crystal, functional, remark, electron barrier [eV]
"P63/mmc RhTe(10-10) on Pm-3m KZnF3(100), fit 3", ML-r²SCAN+rVV10 with HSE06 band edges, this method failed a lab check, 3.67
SnSb2Te4(0001) contacted by Mg(10-11), ML-r²SCAN+rVV10 with HSE06 band edges, this method failed a lab check, -0.25
Ca2Nb2O7(110) contacted by PrMg2(110), ML-r²SCAN+rVV10 with HSE06 band edges, this method failed a lab check; 4f levels left out, 0.19
HgCdO2(11-1) contacted by Au(111), ML-r²SCAN+rVV10 with HSE06 band edges, this method failed a lab check, 0.36
"P6/mmm NbAu2(11-20) on P4/nmm PbClF(001), fit 2", ML-r²SCAN+rVV10 with HSE06 band edges, this method failed a lab check, 0.97
CaZn2As2(10-11) contacted by Pt(111), ML-r²SCAN+rVV10 with HSE06 band edges, this method failed a lab check, 0.86
SrS(100) contacted by Zr2InN(0001), ML-r²SCAN+rVV10 with HSE06 band edges, this method failed a lab check, 0.12
Pm-3m SrHg(100) on P21/m Bi2In4S9(100), ML-r²SCAN+rVV10 with HSE06 band edges, this method failed a lab check, -0.04
Ba2ZnBi2(010) contacted by PrMg(110), ML-r²SCAN+rVV10 with HSE06 band edges, this method failed a lab check; 4f levels left out, 0.05
Pm-3m TiIr3(100) on Fm-3m PbS(100), ML-r²SCAN+rVV10 with HSE06 band edges, this method failed a lab check, 0.02
P6/mmm YSi2(10-10) on R-3 MgTiO3(01-12), ML-r²SCAN+rVV10 with HSE06 band edges, this method failed a lab check, 1.09
Pm-3n V3Sn(111) on P-4m2 InGaP2(100) [zincblende (110)], ML-r²SCAN+rVV10 with HSE06 band edges, this method failed a lab check, 0.86
BaPdS2(110) contacted by Nb3Te4(10-10), ML-r²SCAN+rVV10 with HSE06 band edges, this method failed a lab check, 0.12
Fm-3m Al(111) on P42/nmc ZrO2(100), ML-r²SCAN+rVV10 with HSE06 band edges, this method failed a lab check, 1.02
Zr3N4(100) contacted by Pt2Si(101), ML-r²SCAN+rVV10 with HSE06 band edges, this method failed a lab check, 0.48
Fm-3m Pt(110) on Immm RbO(011), ML-r²SCAN+rVV10 with HSE06 band edges, this method failed a lab check, 2.65